Surrogate-model predictions

According to ML-r²SCAN+rVV10, ScSe(100)/B6O(0001) (remark: this method failed a lab check: work of separation) has a W_sep of 2.21 J/m2.

According to ML-r²SCAN+rVV10, Ti2C(111)/hexagonal Si3N4(10-10) (remark: this method failed a lab check: work of separation) has a W_sep of 4.4 J/m2.

At the ML-r²SCAN+rVV10 level, Ti(0001)/trigonal La2O3(01-11) (remark: this method failed a lab check: work of separation) shows a W_sep of 1.84 J/m2.

At the ML-r²SCAN+rVV10 level, F-43m ZrCoBi(100) on Pm-3m Na3OCl(100) shows a W_sep of 1.58 J/m2.

At the ML-r²SCAN+rVV10 level, Co2FeAl(110)/CaZrO3(010) (remark: this method failed a lab check: work of separation) shows a W_sep of 1.31 J/m2.

At the ML-r²SCAN+rVV10 level, I41/amd Mo2N(001) on P63/mmc Hf(10-10) shows a W_sep of 4.23 J/m2.

At the ML-r²SCAN+rVV10 level, LaMg2(100)/NbPd3(001) shows a W_sep of 2.95 J/m2.

At the ML-r²SCAN+rVV10 level, InGaO3(10-10)/RuSb2(010) shows a W_sep of 0.81 J/m2.

At the ML-r²SCAN+rVV10 level, the interface between Ta(110) and Pt-terminated delafossite-structured PtCoO2(0001) (remark: this method has passed no lab check, and failed one on pairs that react) shows a W_sep of 7.09 J/m2.

According to ML-r²SCAN+rVV10, P-3m1 HfTe2(0001) on P21/c Ba2TiO4(10-1) (remark: this method failed a lab check: work of separation) has a W_sep of 0.46 J/m2.

According to ML-r²SCAN+rVV10, VFeSb(100)/ThOS(001) has a W_sep of 2.16 J/m2.

According to ML-r²SCAN+rVV10, Cmcm YGe3(010) on Pm-3m MgAg(110) has a W_sep of 1.94 J/m2.

According to ML-r²SCAN+rVV10, cubic TaN(100)/ScGe2(010) has a W_sep of 2.67 J/m2.

According to ML-r²SCAN+rVV10, Sn(100)/InF3(01-12) (remark: this method failed a lab check: work of separation) has a W_sep of 0.72 J/m2.

At the ML-r²SCAN+rVV10 level, Fd-3m SrPd2(111) on Fm-3m SrCl2(110) (remark: this method failed a lab check: work of separation) shows a W_sep of 0.75 J/m2.

At the ML-r²SCAN+rVV10 level, TaN(11-20) [P-6m2]/YbPd(110) shows a W_sep of 2.8 J/m2.

At the ML-r²SCAN+rVV10 level, Bi(0001)/In(001) shows a W_sep of 0.57 J/m2.

At the ML-r²SCAN+rVV10 level, Fm-3m Mg2Si(111) on Fm-3m HgF2(111) shows a W_sep of 2.18 J/m2.

According to ML-r²SCAN+rVV10, Pm-3n Mo3Ga(110) on I4/mcm TiSb2(110) has a W_sep of 3.6 J/m2.

At the ML-r²SCAN+rVV10 level, Mo5Ge3(110)/NbGe2(10-10) shows a W_sep of 3.51 J/m2.

According to ML-r²SCAN+rVV10, AgGaTe2(110)/RbSmS2(10-14) has a W_sep of 0.45 J/m2.

At the ML-r²SCAN+rVV10 level, Au(111)/AlSb(100) (remark: this method failed a lab check: work of separation) shows a W_sep of 1.71 J/m2.

According to ML-r²SCAN+rVV10, P-3m1 Ta2C(0001) on I-42m Cu2CdSiTe4(103) (remark: this method failed a lab check: work of separation) has a W_sep of 2.63 J/m2.

According to ML-r²SCAN+rVV10, Sb(01-15)/Sm2O2S(0001) (remark: this method failed a lab check: work of separation) has a W_sep of 0.3 J/m2.